# Values estimated by a neural network for materials that may not exist

When BeTe(001) with a TiH₂ overlayer is calculated with ML-r2SCAN, the interface energy is 0.9 J/m2. We ran ML-HSE06 on Ni₂Pu₃RbSe₆ (space group P-1) and found that its estimated energy gap is 0.5 eV. When the (201) surface of Hf2MnCo5B2 (space group P4/mbm) is calculated with ML-r2SCAN, the H adsorption energy (r2SCAN) is -1.0 eV. When BeF₁₂V₂ (space group P2₁) is calculated with ML-r2SCAN+U and HSE06, the ε_∞ is 2.3.